Properties predicted by machine learning for materials that may not exist:

When tetragonal Fr₂EuCl₄ in #139 is calculated with ML-DFT-HSE06, the estimated band gap is 2.61 eV.
We ran ML-DFT-HSE06 on Cu2PtRuO5 in Cmmm and found that its estimated band gap is 0.73 eV.
We ran ML-DFT-HSE06 on Ni4RuWO8 in Pc and found that its estimated band gap is 1.74 eV.
When C11H10N2O6 in P-1 is calculated with ML-DFT-HSE06, the estimated band gap is 3.30 eV.
When YMnZn in P63/mmc is calculated with ML-DFT-HSE06, the estimated band gap is 0.00 eV.
We ran ML-DFT-HSE06 on ZnInGa2AsS4 in P1 and found that its estimated band gap is 2.55 eV.
When La12MgScZnIr6S7 in Pmm2 is calculated with ML-DFT-HSE06, the estimated band gap is 0.00 eV.
We ran ML-DFT-HSE06 on C5H2N4 in Pca21 and found that its estimated band gap is 3.77 eV.
We ran ML-DFT-HSE06 on rhombohedral CuCo₂F₆ in #148 and found that its estimated band gap is 2.69 eV.
We ran ML-DFT-HSE06 on orthorhombic CaAgRhS₃ in #62 and found that its estimated band gap is 1.31 eV.
When Y6Si2Te3Zn in C2/m is calculated with ML-DFT-HSE06, the estimated band gap is 0.00 eV.
When Sm6Zr3Sc5MoN3O21 in P21/c is calculated with ML-DFT-HSE06 (remark: 4f levels left out), the estimated band gap is 2.76 eV.
When AgHf2Te2 in I4/mmm is calculated with ML-DFT-HSE06, the estimated band gap is 0.00 eV.
We ran ML-DFT-HSE06 on triclinic RaAg₂SnTe₃Se in #1 and found that its estimated band gap is 0.73 eV.
We ran ML-DFT-HSE06 on orthorhombic ordered K₀.₂₅Rb₀.₇₅LiZnS₂ in #48 and found that its estimated band gap is 3.69 eV.
When cubic MgBe₃Te₄ in #215 is calculated with ML-DFT-HSE06, the estimated band gap is 2.77 eV.
We ran ML-DFT-HSE06 on triclinic C₁₀H₁₄N₂O₄S in #2 and found that its estimated band gap is 4.03 eV.
When Nb3Al5SiNi4S7 in Cmme is calculated with ML-DFT-HSE06, the estimated band gap is 0.07 eV.
When Li3Tl2Cl5 in C2/m is calculated with ML-DFT-HSE06, the estimated band gap is 4.20 eV.
We ran an ML model of an optimally tuned hybrid with spin-orbit coupling on Y8CdHg3S12O4 in P3m1 and found that its estimated band gap is 2.69 eV.
We ran ML-DFT-HSE06 on tetragonal Ca₂Mg₂BeAl₂O₈ in #113 and found that its estimated band gap is 5.66 eV.
We ran ML-DFT-HSE06 on monoclinic Rh₂BaSe₃ in #14 and found that its estimated band gap is 0.88 eV.
We ran ML-DFT-HSE06 on RbBaVS4 in P21/m and found that its estimated band gap is 2.51 eV.
When monoclinic C₂₆Cl₃₀Br₄O₉ in #5 is calculated with ML-DFT-HSE06, the estimated band gap is 4.17 eV.
We ran ML-DFT-HSE06 on hexagonal Y₂BiTe in #194 and found that its estimated band gap is 0.00 eV.
We ran ML-DFT-HSE06 on rhombohedral MgCr₄S₈ in #166 and found that its estimated band gap is 0.00 eV.
When hexagonal NdPtP in #194 is calculated with ML-DFT-HSE06 (remark: 4f levels left out), the estimated band gap is 0.00 eV.
We ran ML-G0W0 with spin-orbit coupling on monoclinic MnGa₂GeN₄ in #15 and found that its estimated band gap is 2.19 eV.
We ran ML-DFT-HSE06 on CsLi3Se2 in C2/m and found that its estimated band gap is 3.53 eV.
We ran ML-GW (G₀W₀@r2SCAN) on tetragonal AgBe₂AlSe₄ in #121 and found that its estimated band gap is 3.66 eV.
We ran ML-DD-r2SCANH on triclinic C₉H₁₈N₂O₂ in #2 and found that its estimated band gap is 8.82 eV.
We ran ML-DFT-HSE06 on orthorhombic CoFe₂S₃ in #44 and found that its estimated band gap is 1.82 eV.